# Estimates from a network trained on simulations (not first-principles results)

rhombohedral YScO4Zr2 in R-3m by ML-r2SCAN => reflectance (633 nm) 54.8 %
monoclinic Y4SrTeS2 in P2/m by ML-r2SCAN => reflectance (633 nm) 48.2 %
tetragonal intermetallic HfZr2Ir9 in P4/mmm by ML-r2SCAN => reflectance (633 nm) 52.9 %
orthorhombic intermetallic YPbNi2 in Pmmn by ML-r2SCAN => reflectance (633 nm) 56.0 %
SrAlB4 in Pbam by ML-r2SCAN => reflectance (633 nm) 41.8 %
orthorhombic molybdenum titanium silicide (Mo3TiSi2) in Fmm2 by ML-r2SCAN => reflectance (633 nm) 55.1 %
hexagonal intermetallic Yb2TiAlPb2 in P6_3mc by ML-r2SCAN => reflectance (633 nm) 52.4 %
tetragonal intermetallic YMg7Al in P-42m by ML-r2SCAN => reflectance (633 nm) 76.9 %
tetragonal ordered CaGe2Te1.75Se0.25 in P4/nmm by ML-r2SCAN => reflectance (633 nm) 55.4 %
Sb5AsSe4 in I4/m by ML-r2SCAN+rVV10 => reflectance (633 nm) 69.2 %
orthorhombic intermetallic Pd2Pt in Immm by ML-r2SCAN => reflectance (633 nm) 76.3 %
orthorhombic intermetallic Mn3Cu4Ga in Pmmm by ML-r2SCAN => reflectance (633 nm) 57.1 %
hexagonal intermetallic Sc2Co3Ru in P6_3/mmc by ML-r2SCAN => reflectance (633 nm) 60.1 %
TePd2Au9 in P-1 by ML-r2SCAN => reflectance (633 nm) 62.0 %
BaTiSe3 in C2221 by ML-r2SCAN+rVV10 => reflectance (633 nm) 32.7 %
cubic intermetallic ZrInMnAu in F-43m by ML-r2SCAN => reflectance (633 nm) 49.2 %
orthorhombic intermetallic SrLaAg3 in Cmcm by ML-r2SCAN => reflectance (633 nm) 66.2 %
tetragonal intermetallic Sc2Al in I4/mcm by ML-r2SCAN => reflectance (633 nm) 54.7 %
tetragonal ordered SrIn2.5Ga1.5 in P-4m2 by ML-r2SCAN => reflectance (633 nm) 60.9 %
tetragonal intermetallic YAlGa2 in P4/mmm by ML-r2SCAN => reflectance (633 nm) 67.2 %
Sc4InS2 in Cmcm by ML-r2SCAN => reflectance (633 nm) 47.3 %
tetragonal Ca4Mg2Zn3Ag3Ir in P-4m2 by ML-r2SCAN => reflectance (633 nm) 73.9 %
cubic lithium nickel manganese oxide (LiNi3Mn4O12) in Im-3 by ML-r2SCAN+U => reflectance (633 nm) 26.4 %
cubic intermetallic Rh2ZrIn in Fm-3m by ML-r2SCAN => reflectance (633 nm) 43.9 %
Zr24InN4O3 in P4mm by ML-r2SCAN => reflectance (633 nm) 53.3 %
rhombohedral lanthanum iridium silicide (La2Ir3Si) in R-3m by ML-r2SCAN => reflectance (633 nm) 55.9 %
Y10NiAl3 in P63/mmc by ML-r2SCAN => reflectance (633 nm) 54.6 %
PtZnIn4 in P4/mmm by ML-r2SCAN => reflectance (633 nm) 67.6 %
Pr5Ti6Si5C2 in R3m by ML-r2SCAN => reflectance (633 nm) 47.8 %
hexagonal Tb9YC4N3 in P6_3mc by ML-r2SCAN => reflectance (633 nm) 37.3 %
rhombohedral intermetallic BaMgIn4Be2 in R-3m by ML-r2SCAN => reflectance (633 nm) 66.8 %
rhombohedral intermetallic CaZn3Pd8 in R3m by ML-r2SCAN => reflectance (633 nm) 61.3 %